Learned estimates of DFT results for real and hypothetical materials (not simulated directly).

KLiZnSe2 (I-4m2), N on Se's site; ML-r2SCAN with HSE06 band edges (remark: further charges may be stable); (0/-1) charge transition level above the VBM 1.02 eV
ordered Ti<sub>2</sub>RhSn<sub>0.5</sub>Ge<sub>0.5</sub> (P-6m2, hexagonal); ML-DFT (r2SCAN); shear modulus 50 GPa
Sm3NSe3 (C2/m); ML-hybrid DFT (HSE06); ion-clamped dielectric constant 6.65
BaSn<sub>0.5</sub>Hf<sub>0.5</sub>O<sub>3</sub>/SrTi<sub>0.25</sub>Hf<sub>0.75</sub>O<sub>3</sub> heterojunction, strained to PbTiO<sub>3</sub> (001); an ML model of a dielectric-dependent hybrid + spin-orbit coupling (remark: this method failed a lab check); valence band lineup (BaHf<sub>0.5</sub>Sn<sub>0.5</sub>O<sub>3</sub> measured from SrHf<sub>0.75</sub>Ti<sub>0.25</sub>O<sub>3</sub>) -0.21 eV